At the ML-HSE06 level, La2VCoO6 (R-3) shows an electronic contribution to the dielectric constant of 5.4.

According to ML-HSE06+D3, Ca2Be2As2Te (R-3m) has a ΔE_f of -1.0 eV atom⁻¹.

According to ML-r2SCAN, In2Au3O6 (P-1) has a B_0 of 117 GPa.

According to ML-r2SCAN, TlHf3S6 (P-3m1) has an electrical resistivity at 300 K of 129 μΩ cm.

At the ML-r2SCAN+rVV10 level, Hf8Mn3Fe21Ag16As32(112) surface (P4/mmm) shows a surface energy γ of 1.1 J m-2.

At the ML-r2SCAN, quasi-harmonic to first order level, Nb4P3C3N2 (R3m) shows a r2SCAN-calculated average linear thermal expansivity at T = 300 K of 5 ×10⁻⁶ K⁻¹.

At the ML-r2SCAN with HSE06 band edges level, the YZn/GaAs(001) contact (remark: this method failed a lab check) shows a Schottky barrier Φ_n of 0.3 eV.

According to ML-r2SCAN, non-crystalline Si0.92Y0.08OxNy (N/(N+O) = 0.28) (remark: a learned potential made the glass) has an estimated E_g including tail states of 3.6 eV.

At the ML-r2SCAN level, YMg2 (P63/mmc) shows an electrical resistivity at 300 K of 46 μΩ cm.

According to ML-r2SCAN, Li3Ti8AlZn5 (P-1) has a B_0 of 88 GPa.

According to ML-r2SCAN+rVV10, Hf2Zr2CuTe4S4 (R-3m) has a shear elastic modulus of 23 GPa.

At the ML-r2SCAN+rVV10 with HSE06 band edges level, a La(111) coating on YTaO4(−111) shows a Schottky barrier Φ_n of 1.0 eV.

At the ML-r2SCAN level, Mn9Al2Ir36Ru (P4/mmm) shows a B_0 of 297 GPa.

According to ML-r2SCAN+rVV10, a film of orthorhombic TiGe2(010) on orthorhombic BaAu2P4(001) (remark: this method failed a lab check) has an interfacial work of separation of 1.6 J m-2.

At the ML-r2SCAN level, the neutral Cu vacancy in Sr2ThCu2Te2S2 (Pm) (Cu-rich growth conditions) shows a defect formation energy of -0.3 eV.

At the ML-r2SCAN level, Al2GaF5 (P4/mmm) shows a m_h of 1.3 mₑ.